Zr3Ta5Ti21C24N3 (Pmn21) | ML-r2SCAN meta-GGA | average linear thermal expansion coefficient at 300 K: 6 10⁻⁶/K